## WHf2 (I4/mcm)
ML-r2SCAN results
intensity reflection coefficient at 450 nm: 50.2 %

## Mg4MoZn3 (P4/mmm)
ML-r2SCAN results
intensity reflection coefficient at 450 nm: 65.9 %

## Mn3Sn2Te5 (P-3m1)
ML-r2SCAN results
intensity reflection coefficient at 450 nm: 56.9 %

## Ca2W3Si4 (P21/c)
ML-r2SCAN results
intensity reflection coefficient at 450 nm: 44.7 %

## HoSc (Pm-3m)
ML-r2SCAN results
intensity reflection coefficient at 450 nm: 47.5 %

## BaAu5Al2 (Immm)
ML-r2SCAN results
intensity reflection coefficient at 450 nm: 64.7 %

## LaZnGe (I41md)
ML-r2SCAN results
intensity reflection coefficient at 450 nm: 44.2 %

## YNbB3 (P21/m)
ML-r2SCAN results
intensity reflection coefficient at 450 nm: 45.4 %